La2PtAs2 (No. 194), (10-13) face
functional: ML-DFT-r2SCAN
surface energy: 1.04 J/m2

LiTaIrSc (No. 216)
functional: ML-DFT-r2SCAN
mean electron mass: 0.53 m_e

MoTc2Si (No. 131)
functional: ML-DFT-r2SCAN
energy of formation: -0.23 eV/atom

P4/mbm Mo3B2(201) on Pnma Sb2Se3(101), fit 2
functional: ML-r2SCAN+rVV10 with HSE06 band edges
remark: this method failed a lab check
electron barrier: 0.65 eV